Crystal & Symmetry & Method & Formation energy from the elements [eV per atom] \\
\hline
Ba$_2$CaSrTe$_4$ & P2/m & ML-r2SCAN+rVV10 & -2.02 \\
BaInNSr$_2$ & P$\bar{4}$3m & ML-r2SCAN+rVV10 & -0.55 \\
Hf$_{15}$Li$_{24}$N$_{28}$ & P3 & ML-r2SCANh & -1.41 \\
AlFe$_2$Pt$_3$ & P4/mmm & ML-r2SCAN meta-GGA & -0.59 \\
Al$_2$Ca$_3$Ir$_6$ & Im$\bar{3}$m & ML-r2SCAN meta-GGA & -0.59 \\
Bi$_4$Sc$_4$Sr$_3$ & Immm & ML-r2SCAN meta-GGA & -0.75 \\
NaTe$_2$Tm & R$\bar{3}$m & ML-HSEsol & -1.54 \\
Na$_2$Sc$_4$Se$_{12}$Tl$_3$U$_2$ & P$\bar{1}$ & ML-r2SCAN meta-GGA & -1.54 \\